As2Cs2MnS6 (P21/c)
functional: ML-r2SCAN+rVV10 and PBEsol+U
total (electronic + ionic) dielectric constant: 9.0

Ca12SiSn3As16 (Imma), interstitial As, in the growth that favours it most
functional: ML-r2SCAN+rVV10 with HSE06 band edges
remark: further charges may be stable
ΔHf (EF = E_VBM + Eg/2): 1.15 eV

H7Na3Si (P4/mbm)
functional: ML-r2SCAN
formation energy per atom: -0.21 eV/atom

CeGeIr (Pnma), (101)-oriented surface
functional: ML-r2SCAN
O adsorption energy (r2SCAN): -1.73 eV

Ag9F15Sc10Sr6 (Fmmm)
functional: ML-r2SCAN
bulk elastic modulus: 64 GPa

Ca2N3P (Cmce), (001)-oriented surface, from the bulk band edges
functional: ML-r2SCAN
valence band maximum below the vacuum level: 4.47 eV

O4SeZr (P21/m)
functional: ML-HSE06
ε∞: 3.68

GeB2O5 (P1)
functional: ML-r2SCAN
bulk elastic modulus: 21.6 GPa

Ir(001) on TiC(001) (rock salt structure)
functional: ML-r2SCAN+rVV10
remark: this method failed a lab check
W_sep: 4.06 J m-2

GaAs–In0.125Al0.875As0.625P0.375 heterointerface on GaAs(110)
functional: ML-HSE06 with spin–orbit coupling
remark: this method failed a lab check
conduction band discontinuity ΔEc (positive if higher in the second layer): 0.06 eV

CaMg2Sb2(10-11)/BaO2H2(001) heterojunction, lattice match 2
functional: ML-r2SCAN+rVV10 with HSE06 band edges
valence band discontinuity ΔEv (positive if higher in the film): 4.15 eV

potassium in rhodium at 550 K
functional: ML-r2SCAN
grain-boundary segregation free energy ΔG_seg: -1.74 eV

YGa on an AlGaAs2(001) substrate
functional: ML-r2SCAN
specific interfacial energy: -0.63 J m-2

Au6Ir4MoNb5Zn2 (P-4m2)
functional: ML-r2SCAN
bulk elastic modulus: 209 GPa

O4Rb3V (I-42m)
functional: ML-r2SCAN
ε∞: 2.61

amorphous Sr57Zr34Ta9 oxide
functional: ML-r2SCAN
remark: a learned potential made the glass
dielectric constant κ (static): 16.0

Y6O8(O2) (C2/m)
functional: ML-r2SCAN+U
formation energy per atom: -3.67 eV/atom

In0.875Ga0.125P/In0.0625Al0.4375Ga0.5As0.375P0.625 on GaAs(001)
functional: ML-HSE06 with spin–orbit coupling
remark: this method failed a lab check
valence band discontinuity ΔEv (positive if higher in the first layer): 0.10 eV

Ba2W3O8 (P63mc)
functional: ML-r2SCAN+U
orientation-averaged linear expansion coefficient α(300 K): 5.3 ppm/K

Ac4S4SeTe2 (C2/m)
functional: ML-r2SCAN and r2SCAN+rVV10
total (electronic + ionic) dielectric constant: 15.0

AlNi8Y3 (R3m), (01-18)-oriented surface
functional: ML-r2SCAN
surface energy γ: 1.71 J m-2

Nb5Si3(110)/SiO2(110) (I-42d) contact
functional: ML-r2SCAN+rVV10 with HSE06 band edges
remark: this method failed a lab check
n-type barrier height: 2.87 eV

non-crystalline indium-selenium-sulfur (8 at.% In, 60 at.% Se and 32 at.% S)
functional: ML-r2SCAN with HSE06's shift
remark: a learned potential made the glass; this method failed a lab check
estimated Tauc gap: 1.50 eV

MoAlSi (P3212)
functional: ML-r2SCAN
estimated band gap: 0.00 eV

IrZr3 (P63/mmc), (0001)-oriented surface
functional: ML-RPBE
Ead of S using RPBE: -3.39 eV

AuCs3Si4 (Pmmn)
functional: ML-r2SCAN+rVV10
modulus of rigidity: 10.3 GPa

GaAs–AlP0.6875As0.3125 heterointerface on GaAs0.375P0.625(001)
functional: ML-HSE06 with spin–orbit coupling
remark: this method failed a lab check
valence band discontinuity ΔEv (positive if higher in the first layer): 1.04 eV

GaMnV4 (C2/m)
functional: ML-r2SCAN
estimated band gap: 0.00 eV

GaAs0.25P0.75/AlAs on ZnSe(110)
functional: ML-HSE06 with spin–orbit coupling
remark: this method failed a lab check
conduction band discontinuity ΔEc (positive if higher in the second layer): -0.12 eV

Rb2In2GaSb3S10 (Pmm2)
functional: ML-r2SCAN+rVV10
electron effective mass m*: 0.50 m_e

Al5O12Y3 (Ia-3d), vanadium atom occupying an Y lattice site
functional: ML-HSE06
remark: further charges may be stable
(-1/0) CTL above the VBM: 4.18 eV

AsCdS3 (C2/m), (20-3)-oriented surface
functional: ML-r2SCAN+rVV10
valence band maximum below the vacuum level: 6.09 eV